Predictions of a model fitted to DFT for materials that may not exist (not first-principles results)

tetragonal Cu2CdGeSe4(001) with a tetragonal Pd4S(100) overlayer | ML-r2SCAN+rVV10 (remark: this method failed a lab check) | W_sep 1.81 J/m²
cubic LaSe(100) with a tetragonal Ba2CaWO6(101) overlayer, coincidence cell 2 | ML-r2SCAN+rVV10 (remark: this method failed a lab check) | W_sep 1.10 J/m²